C17H12O4 (P-1) by ML-r2SCAN + SOC → band gap Eg including spin-orbit coupling (r2SCAN) 2.51 eV